ML estimates for real and hypothetical materials (not first-principles results).

Crystal & Symmetry & Case & Theory & Result \\
\hline
BaCu$_{3}$Sn$_{2}$ & C2/m & - & ML-r2SCAN meta-GGA & reflectance at 650 nm 50.7 % \\
Rb$_{2}$Hf(BO$_{3}$)$_{2}$ & R$\bar{3}$m & - & ML-r2SCAN+rVV10 & splitting of the top two valence bands 0.341 eV \\
Pt$_{2}$FeIn & P4/mmm & - & ML-r2SCAN meta-GGA & T$_{lum}$ (film thickness 10 nm) 20.2 % \\
KAlBrCl$_{3}$ & P1 & - & ML-r2SCAN + SOC & r2SCAN-calculated gap including spin-orbit effects 5.67 eV \\
CsRuH$_{2}$Br$_{8}$ & C2/m & - & ML-r2SCAN+rVV10 shifted to the HSE06 gap & birefringence at a wavelength of 589 nm 0.65 \\
RbMoSbO$_{6}$ & Ima2 & - & ML-r2SCAN meta-GGA & electron effective mass along c 3.5 m0 \\
Sr$_{4}$TlZn$_{2}$CdPt$_{5}$ & Pmm2 & - & ML-r2SCAN meta-GGA & reflectance at 450 nm 46.1 % \\
KMgInBr$_{6}$ & P$\bar{3}$1c & - & ML-r2SCAN + SOC & spin-splitting strength α in the conduction band 0.0000 eV Å \\
Cs$_{2}$KLuAs$_{2}$ & Ibam & - & ML-r2SCAN+rVV10 & bandgap calculated with spin–orbit coupling (SOC) 1.39 eV \\
Mg$_{23}$Sc$_{4}$AlZn$_{2}$Au$_{2}$ & P$\bar{3}$m1 & - & ML-r2SCAN meta-GGA & Im ε$_{inter}$ at ħω = 1.25 eV 40.6 \\
Sr$_{2}$AuBi & R$\bar{3}$m & - & ML-r2SCAN+rVV10 shifted to the HSE06 gap & lowest photon energy with direct absorption coefficient α$_{dir}$ ≥ 10 μm⁻¹ 1.24 eV \\
BiMgSbO$_{6}$ & P4$_{2}$nm & temperature: 300 K & ML-r2SCAN+U & frequency at 50% cumulative lattice thermal conductivity 67.6 1/cm \\